Machine-learning estimates, not calculations

According to ML-predicted HSE06, one Fe atom in an interstitial position paired with H at an interstitial site at nearest-neighbour distance in wurtzite AlN has a neutral-state association energy of 2.29 eV.

According to surrogate HSE06, the Sn-on-Si substitution paired with the Ga_Si substitutional defect at nearest-neighbour distance in 4H-SiC (P63mc) has a binding energy (positive if they attract) (Ga_Si(0) + Sn_Si(0) → Ga_Si–Sn_Si(0)) of 0 eV.

At the surrogate HSE06 level, K at an interstitial site directly beside a single Cu interstitial in HfO2 (Pca21) shows a complex binding energy for total charge -2 of 0.74 eV.

According to ML-HSE06, a complex of C at a site normally held by O and a single Ga atom replacing Mg at nearest-neighbour separation in MgO (Fm-3m) (remark: shallow levels aren't counted) has a ε(+1/0) referenced to the valence band edge of 2.64 eV.

At the ML-HSE06 level, substitutional S on the O sublattice paired with interstitial Cl in bixbyite In2O3 (remark: shallow levels aren't counted) shows a (+5/+3) level measured from the valence band maximum of 0.53 eV.

According to ML-estimated r2SCAN, Ag(N) diffusing via V(N) in ZrN (rock-salt) has a migration energy of 3.7 eV.

At the estimated HSE06 level, B on the Be sublattice adjacent to Hf at a site normally held by Be in wurtzite BeO shows a binding energy of the neutral pair of 2.62 eV.

According to surrogate r²SCAN, vanadium interstitial migration in ZnS (#216) (zinc-blende, neutral) has a migration barrier of 1.11 eV.

According to surrogate HSE06, a nearest-neighbor pair of a Cr_i interstitial and a Co atom at an interstitial site in zinc-blende GaAs (F-43m) has a binding energy (positive if they attract) (Fermi level at mid-gap) of 0.06 eV.

At the ML-estimated HSE06 level, a complex of antimony substituting for germanium and a copper atom at an interstitial site in germanium (remark: shallow levels aren't counted) shows a transition level above valence band (+2/0) of 0.64 eV.

At the surrogate HSE06 level, lanthanum in place of one aluminum atom next to an iron atom at an interstitial site in sapphire (Al2O3) shows a binding energy when E_F lies at mid-gap of 0.26 eV.

According to ML-estimated HSE06, a complex of an extra, interstitial H atom and a Ni interstitial in c-BN has a binding energy with the Fermi level at the conduction band's bottom of 0.76 eV.

At the ML-estimated HSE06 level, Y on C's site next to interstitial Co in diamond shows a complex binding energy for total charge +2 of 1.11 eV.

According to estimated HSE06, the Co interstitial next to the Hf-on-Zr substitution in monoclinic ZrO2 has a binding energy at E_F = the host's own trapped hole's level of 0.07 eV.

At the ML-HSE06 level, the Be_In-Fe_Zn complex in crystalline InGaZnO4, with Ga and Zn ordered in rows shows a binding energy (positive if they attract) (Be_In(-1) + Fe_Zn(+1) → Be_In–Fe_Zn(0)) of 0.48 eV.

At the ML-HSE06 level, W replacing a Ga atom paired with an extra, interstitial Li atom in beta-Ga2O3 (remark: shallow levels aren't counted) shows a transition level above valence band (+4/+3) of 1.48 eV.

According to estimated HSE06, carbon in place of one zinc atom paired with a chromium interstitial in wurtzite ZnO (remark: shallow levels aren't counted) has a depth of the +3/+2 level below the CBM of 1.65 eV.

According to ML-HSE06, Sb on Sn's site next to interstitial Cr in rutile SnO2 (remark: shallow levels aren't counted) has a +3/+2 level, VBM-referenced of 1.96 eV.

At the ML-r2SCAN level, interstitial Ge, q = +2 in ZnSe (zinc-blende) shows a rate-limiting migration barrier of 0.75 eV.

At the ML-predicted r2SCAN level, the I interstitial carrying total charge -1 in Si3N4 (β-phase) shows a migration barrier of 0.08 eV.

According to surrogate HSE06, a complex of P at a site normally held by Si and Cl on the O sublattice at nearest-neighbour separation in ZrSiO4 (I41/amd) has an energy lowering upon pairing, Cl_O(+1) + P_Si(+1) → Cl_O–P_Si(+2) of -0.32 eV.

At the surrogate HSE06 level, Be substituting for Si immediately neighbouring Li substituting for Si in alpha-quartz SiO2 (P3221) (remark: shallow levels aren't counted) shows a CBM-referenced depth of ε(-3/-4) of 2.94 eV.

At the ML-estimated HSE06 level, the nearest-neighbour pair of the S-on-O substitution and one O atom in an interstitial position in α-quartz GeO2 (P3121) shows a binding energy with pair and constituents neutral of 1.73 eV.

At the surrogate r2SCAN level, migration of interstitial Ni in Sc2O3 (Ia-3) (bixbyite, charge +1) shows a diffusion barrier of 1.03 eV.